All values below are estimates from a machine-learned model of what the named method would give, not calculations or measurements. Some random noise has been added.

The predicted total binding energy (energy released on assembling the neutral cluster from isolated neutral defects) for the vacancy-dopant cluster ZnS2V in Si, using estimated HSE06, is 7.8 eV.
Modelling Se on a host lattice site adjacent to Ge on the Si sublattice in silicon with estimated HSE06, one finds that the pair dissociation energy (energy needed to split the neutral pair into isolated neutral defects) is 0.22 eV.
Modelling an interstitial Au atom held at a cluster of three Zn substituted next to a vacancy in Si (Fd-3m) (remark: all defects neutral) with estimated HSE06, one finds that the interstitial-to-cluster binding energy is 3.9 eV.
Result for a single S interstitial attached to the In3V cluster in Si, estimated HSE06 level, capture energy (drop in energy on adding one neutral interstitial to the neutral cluster): about 4.4 eV.
